Compound  Functional  Minimum interfacial distance [Å]
Cmc21 K2S3(010)/Fm-3m HgPo(100) junction  ML-r2SCAN+rVV10  2.79
P-6m2 NbN(10-10) on P21/c TaON(100)  ML-r2SCAN+rVV10  1.98
P4/nmm WO3(001)/C2/c BiVO4(010) junction  ML-r2SCAN+rVV10  2.34
P-421c Pd4Se(001)/I41/amd WB(001) junction  ML-r2SCAN+rVV10  2.08